Estimates from a network trained on simulations (not calculations)

* BaCa2F9Ga (P-1): ML-r2SCAN shifted to the HSE06 gap + spin-orbit coupling Abbe number 97
* KLuMo2O8 (Pbcn): ML-r2SCAN shifted to the HSE06 gap Abbe number 30